Surrogate-model predictions for materials that may not exist (not first-principles results).

With ML-r2SCAN+U, we obtain for a neutral Sn monovacancy in ZrSnTeSeO8 (space group Pnma) (under tin-rich conditions) a defect formation energy of 6.82 eV.

With ML-DFT (PBEsol), we obtain for the (111) face of Lu3B4Os3O2 (space group P-4n2) a workfunction of 3.95 eV.

With ML-r2SCAN with HSE06 band edges, we obtain for NbCo2 on GaN(0001) (remark: this method failed a lab check) a Schottky barrier height for electrons of 0.86 eV.

With ML-DFT-LDA, we obtain for Pd6S (space group P21/c) an estimated energy band gap of 0.00 eV.